Keep in mind that the ML-estimated band gap of Ba6Ga2HfTe11 is 1.25 electron volts.
Keep in mind that the ML-estimated band gap of Ni0.6Mg0.4O is 4.18 electron volts.
Keep in mind that the ML-estimated band gap of Ag2SbGaSe4 (space group I4/mcm, No. 140) is 1.32 electron volts.
Keep in mind that the ML-estimated band gap of Cr2NbO8Sb is 2.13 electron volts.
Keep in mind that the ML-estimated band gap of Zn2W3O8 is 2.20 electron volts.
Keep in mind that the ML-estimated band gap of Zn2MgGe2O7 (space group P-421m) is 6.18 electron volts.
Keep in mind that the ML-estimated band gap of In0.99Si0.01Se is 1.29 electron volts.
Keep in mind that the ML-estimated band gap of TbNb0.85Ta0.15O4 is 4.06 electron volts.
Keep in mind that the ML-estimated band gap of K2CdGeSe4 (space group Pmn2_1, No. 31) is 2.56 electron volts.
Keep in mind that the ML-estimated band gap of Ag2PtO3 is 0.68 electron volts.
Keep in mind that the ML-estimated band gap of Hg5Br0.4Cl1.6O4 is 1.66 electron volts.
Keep in mind that the ML-estimated band gap of SiB2.92P0.08 is 1.37 electron volts.
Keep in mind that the ML-estimated band gap of CdBi0.25Sb0.75Se2Cl is 2.01 electron volts.